# Neural-network predictions for materials that may not exist (not first-principles results)

We ran ML-r²SCAN+rVV10 on amorphous ZrSiOxNy (Zr:Si = 59:41, O:N = 78:22) (remark: a learned potential made the glass) and found that its E_form is -2.89 eV per atom.
We ran ML-r²SCAN with HSE06 band edges on NbGe2 deposited on SiGe(110) (remark: this method failed a lab check) and found that its n-SBH is 0.68 eV.
We ran ML-r²SCAN+rVV10 on LiF(100) on a hexagonal MoTe2(0001) substrate (remark: this method failed a lab check) and found that its W_sep is 0.27 J/m^2.
We ran ML-r²SCAN+rVV10 on Cs3RbTe2 (P2/m) (remark: without LO-TO splitting) and found that its maximum zone-center phonon frequency (no LO-TO splitting) is 113 cm⁻¹.